Rough figures, taken from calculations and perturbed at random.

In approximate HSE06, the (−/2−) CTL above the VBM associated with Zn on Ga's site next to a vacancy of Ga in wurtzite GaN (P63mc) (remark: Zn_Ga–v_Ga can rearrange into a lower defect) is about 1.73 eV.
The short answer is that the approximate HSE06 (2+/0) CTL above the VBM for a substitutional O impurity at the As site adjacent to a vacancy on the As sublattice (OAs–VAs) in GaAs (gallium(III) arsenide) (remark: the host may rearrange around O_As–v_As(+2); the host may rearrange around O_As–v_As(0); O_As–v_As can rearrange into a lower defect) is about 0.56 eV.
Checked the approximate HSE06 (3+/+) CTL above the VBM for C on Si's site next to interstitial O in 4H-SiC (P63mc) (remark: C_Si–O_i(+3) can rearrange into a lower defect; the host may rearrange around C_Si–O_i(+3); C_Si–O_i(+1) can rearrange into a lower defect; C_Si–O_i can rearrange into a lower defect) and got about -0.5 eV.
What does approximate PBE0 give for the (+/−) CTL above the VBM of a substitutional As impurity at the Si site adjacent to a substitutional Ge impurity at the Si site (AsSi–GeSi) in alpha-quartz silicon dioxide? about 5.22 eV.
We consider a substitutional Ti impurity at the Si site adjacent to O in an interstitial position (Ti_Si–O_i) in 4H-silicon carbide, for which the approximate HSE06 (0/2−) CTL above the VBM is about 2.6 eV.
The approximate HSE06 number for the (2+/+) CTL above the VBM of a substitutional Ca impurity at the Sn site (CaSn) in rutile stannic oxide (remark: the host may rearrange around Ca_Sn(+2)) is 0.05 eV.
If approximate PBE0 is used for a substitutional Hf impurity at the Si site adjacent to a substitutional P impurity at the Si site (HfSi–PSi) in beta-silicon nitride, the resulting (+/−) CTL above the VBM is about 3.8 eV.
The predicted (−/3−) CTL above the VBM for N in an interstitial position (N_i) in monoclinic hafnia (P21/c) (remark: N_i(-3) can rearrange into a lower defect; the host may rearrange around N_i(-3); N_i can rearrange into a lower defect), using approximate r2SCAN, is about 3.3 eV.
Question: For an oxygen divacancy (VO–VO) in InGaZnO4 (IGZO) (P2/m, alloy in an ordered configuration), what is the (2+/0) CTL above the VBM in approximate HSE06? Answer: about 2.90 eV.
For the (−/3−) CTL above the VBM for a substitutional Ge impurity at the Al site adjacent to interstitial O (Ge_Al–O_i) in alpha-aluminum oxide, the approximate PBE0 value is 5.82 eV.
[approximate HSE06] The (0/−) CTL above the VBM for C on O's site next to La on Hf's site in HfO2 (Pca21) is 3.76 eV.
